Ga11AlO18 (P3, no. 143)
functional: ML-G0W0 with spin-orbit coupling
estimated band gap E_g: 5.18 eV

BaCa2O3 (I4/mmm, no. 139)
functional: ML-PBE0
estimated band gap E_g: 4.56 eV

Sr6PtTi5O18 (C2/m)
functional: ML-DD-RSH-CAM with spin-orbit coupling
estimated band gap E_g: 3.69 eV

SrPrInS4 (Pnma, no. 62)
functional: ML-HSE06 hybrid DFT
remark: 4f levels left out
estimated band gap E_g: 2.76 eV

GaAsOS2 (P2/c)
functional: ML-HSE06 hybrid DFT
estimated band gap E_g: 2.76 eV

CuSb2HBrO4 (P2_1/c, no. 14)
functional: ML-HSE06 hybrid DFT
estimated band gap E_g: 2.80 eV

CoGaTe (Pmn21)
functional: ML-HSE06 hybrid DFT
estimated band gap E_g: 0.05 eV

Ba2YIrO6 (Fm-3m)
functional: ML-HSE06 hybrid DFT
estimated band gap E_g: 0.73 eV

Cu2ZnSiSe2Sb2 (Pmn2_1, no. 31)
functional: ML-HSE06+D3
estimated band gap E_g: 0.40 eV

NaAg2AcF8 (I422, no. 97)
functional: ML-HSE06 hybrid DFT
estimated band gap E_g: 3.21 eV

Y3U4AlCr4O24 (P-31c)
functional: ML-HSE06 hybrid DFT
estimated band gap E_g: 2.79 eV

SiAg2HgOsSe6 (Ama2, no. 40)
functional: ML-HSEsol
estimated band gap E_g: 0.97 eV

Sr3As4 (Fdd2)
functional: ML-DD-r2SCANH with spin-orbit coupling
estimated band gap E_g: 1.23 eV

Ca4BiBr5 (Cmmm, no. 65)
functional: ML-HSE06 hybrid DFT
estimated band gap E_g: 2.23 eV

ordered Mn4Si0.6Ge0.4Te2 (P2_13, no. 198)
functional: ML-HSE06 hybrid DFT
estimated band gap E_g: 1.29 eV

HfNF (P2_1/c, no. 14)
functional: an ML model of an optimally tuned hybrid with spin-orbit coupling
estimated band gap E_g: 4.11 eV

Cs2CuCdInS4 (Cc, no. 9)
functional: ML-HSE06 hybrid DFT
estimated band gap E_g: 2.50 eV

LiInSeS (F-43m, no. 216)
functional: ML-HSE06 hybrid DFT
estimated band gap E_g: 2.24 eV

NaAcGa2Se2S3 (R-3m, no. 166)
functional: ML-HSE06 hybrid DFT
estimated band gap E_g: 1.88 eV

Sn6TeSe2O3 (Cmcm, no. 63)
functional: ML-HSE06 hybrid DFT
estimated band gap E_g: 0.71 eV

GaSi3N5 (P6_3/m, no. 176)
functional: an ML model of an optimally tuned hybrid
estimated band gap E_g: 5.31 eV

La3Ta4V2Mo2O20 (Cm, no. 8)
functional: ML-HSE06 hybrid DFT
estimated band gap E_g: 1.27 eV

Cd2ZnHf2 (Ibam, no. 72)
functional: ML-HSE06 hybrid DFT
estimated band gap E_g: 0.00 eV

ICl3 (P212121)
functional: ML-HSE06+D3
estimated band gap E_g: 2.91 eV